According to ML-r²SCAN, V2Si3Hg3P4O24 (space group I-4m2) has a hole mass of 5 m_e.